| Formula | Space group | Case | Theory | Remark | E(0/-1) - E<sub>VBM</sub> [eV] |
|---|---|---|---|---|---|
| Mg<sub>3</sub>TeSe<sub>2</sub> | Cc, #9 | antisite Te on the Mg sublattice (Te<sub>Mg</sub>) | ML-r²SCAN+rVV10 with HSE06 band edges | further charges may be stable | 2.22 |
| Ba(ClO3)2·H2O | C2/c | K on Ba's site | ML-r²SCAN with HSE06 band edges | further charges may be stable | 1.83 |
| KSbH2Cl8 | P-1 | C on Sb's site | ML-DD-RSH-CAM | further charges may be stable | 3.32 |
| SrAl2S4 | Fddd | La on Al's site | ML-HSE06 | further charges may be stable | 4.21 |
| strontium tellurate | I4<sub>1</sub>/a, #88 | N on the O site (N<sub>O</sub>) | ML-r²SCAN with HSE06 band edges | further charges may be stable | 2.67 |
| aluminum thiophosphate | P-42c, #112 | F on the S site (F<sub>S</sub>) | ML-HSE06 | further charges may be stable | 1.90 |
| chalcopyrite SnMgSb<sub>2</sub> | - | Al on the Sn site (Al<sub>Sn</sub>) | ML-HSE06 | further charges may be stable | 0.01 |
| Cu2MgSiSe2S2 | Fmm2 | Al on Si's site | ML-r²SCAN with HSE06 band edges | further charges may be stable | 0.14 |
| ScGa7N8 | Cm | Ga on N's site | ML-r²SCAN with HSE06 band edges | further charges may be stable | 2.61 |
| wurtz-stannite SnCdLi<sub>2</sub>S<sub>4</sub> | - | Zn on the S site (Zn<sub>S</sub>) | ML-DD-RSH-CAM | further charges may be stable | 3.53 |
| MoTiNiO<sub>6</sub> | C2/c, #15 | Al on the Ti site (Al<sub>Ti</sub>) | ML-HSE06 | further charges may be stable | 0.70 |
| Si | Fd-3m | Al on Si's site | ML-r²SCAN with HSE06 band edges | further charges may be stable | 0.05 |
| Zn2Si2Ag4TeSe8S | I-4 | Ag vacancy | ML-r²SCAN with HSE06 band edges | further charges may be stable | 0.09 |
| silver ditungstate | P-1, #2 | Ni on the W site (Ni<sub>W</sub>) | ML-HSE06 | further charges may be stable | 0.42 |
| beta-lithium arsenate | - | antisite As on the O sublattice (As<sub>O</sub>) | ML-HSE06 | further charges may be stable | 4.40 |
| Zn3Ga21Co7WO48 | P2/c | Ga vacancy | ML-HSE06 | further charges may be stable | 1.32 |
| KHf2N3 | P63/mmc | S on N's site | ML-HSE06 | further charges may be stable | 2.84 |
| Mg2AlAgS4 | P-1 | S vacancy | ML-HSE06 | further charges may be stable | 3.31 |
| Ge23SiO48 | C2 | Al on Si's site | ML-HSE06 | further charges may be stable | 1.29 |
| SiGeAs2 | I-42d | N on As's site | ML-r²SCAN with HSE06 band edges | further charges may be stable | 0.78 |
| HoSbO<sub>4</sub> | Pmn2<sub>1</sub>, #31 | Ni on the O site (Ni<sub>O</sub>) | ML-r²SCAN with HSE06 band edges | further charges may be stable; 4f levels left out | 3.47 |
| boron thiophosphate | I222, #23 | Si on the B site (Si<sub>B</sub>) | ML-DD-RSH-CAM | further charges may be stable | 3.01 |
| BiInS3 | P21/m | Co on In's site | ML-r²SCAN+rVV10 with HSE06 band edges | further charges may be stable | 0.96 |
| RuPS | P2<sub>1</sub>/c, #14 | O on the S site (O<sub>S</sub>) | ML-r²SCAN with HSE06 band edges | further charges may be stable | 0.83 |